Machine-learned estimates follow: all values approximate what the named method would give, and none is a calculation or measurement. Some random noise has been added.

The short answer is that the ML-HSE06 total binding energy for a single NIn2V defect in germanium (remark: all defects neutral) is 3.8 eV.
The short answer is that the ML-HSE06 pairing energy (isolated neutral defects minus neutral pair, positive if bound) for the Mn_i defect as a nearest neighbour of interstitial Au in rutile TiO2 is 2.0 eV.
We report the ML-r2SCAN minimum segregation energy (interface minus semiconductor interior, at the most favourable site) for one Pt atom in an interstitial position located at the Si(001)/amorphous Zr0.6Tm0.4O1.54N0.17 boundary (remark: an idealized interface; a learned potential made the glass) as -0.76 eV.
For a single vanadium interstitial as a nearest neighbour of an extra Ru atom between lattice sites in monoclinic HfO2 (remark: all defects neutral), the defect-defect binding energy at the ML-HSE06 level of theory is 0.8 eV.
Our ML-HSE06 estimate of the trapping energy (energy released when the neutral cluster binds one more neutral interstitial) for silicon containing an extra Li atom between lattice sites attached to a vacant site bordered by one Ga in substitutional positions is 1.5 eV.
Here the pair binding energy (energy of the isolated neutral defects minus that of the neutral pair) for the nearest-neighbour configuration of Ru on the Si sublattice and substitutional Sc on the Si site in silicon is given by ML-HSE06 as 1.26 eV.
For the binding energy for substitutional Pt on the Si site directly beside a single Sr atom replacing Si in Si (Fd-3m) (remark: all defects neutral), the ML-HSE06 value is 1.6 eV.
ML-r2SCAN predicts the interface segregation energy for the Be_Ge substitutional defect at the TaSi2/Ge(110) interface (remark: an idealized interface) to be -0.1 eV.
Based on ML-r2SCAN, the interfacial work of separation (both surfaces relaxed, impurity retained by the one that binds it more strongly) for Pt(111)/B-ended ReB2(0001) (rhenium diboride structure) with 7.9 atoms/nm² of F between film and substrate (remark: not checked against measurements) is estimated at 0.46 J/m².
The predicted binding energy (neutral pair relative to its separate neutral parts, positive if bound) for an interstitial Na atom in the first coordination shell of one Mg atom in place of a host Hf atom in HfSiO4, using ML-HSE06, is 6.7 eV.
Note that the ML-r2SCAN solute segregation energy (energy with the dopant at its preferred interface site less that with it in the semiconductor) for B occupying one Si site in the interfacial region of La/SiGe(110) (remark: an idealized interface) is about -0.44 eV.
ML-HSE06 predicts the pair stabilization energy (energy saved by combining two neutral defects into a neutral complex) for Sc2O3 (Ia-3) with substitutional Cl on the O site sitting right next to As substituting for O to be about 2.82 eV.
At the ML-r2SCAN level, the segregation energy (final minus initial energy as the dopant leaves the semiconductor interior for the best interface site) for the Os/Si(001) heterointerface hosting Sn on a host lattice site (remark: an idealized interface) is -1.0 eV.
Density functional theory with ML-r2SCAN+rVV10 puts the relaxed separation work (lower of the values for leaving the impurity on the film or on the substrate) for Ag(111)/baddeleyite-type HfO2(111) with C at 10.3 atoms per nm² between film and substrate (remark: this method failed a lab check: a work of adhesion's change between two substrates) at about 0.8 J/m2.
As for the nearest-neighbour configuration of the Sc_i defect and a single Au interstitial in fluorite CeO2, the pair binding strength (energy by which the neutral pair lies below its separate neutral constituents) with ML-HSE06 comes out at 2.2 eV.
The predicted segregation energy (energy change on moving the dopant from inside the semiconductor to its most stable interface site) for Ti at an interstitial site at the interface of Ge(001) with an overlayer of amorphous TiO2 (remark: an idealized interface; a learned potential made the glass), using ML-r2SCAN, is -5.1 eV.
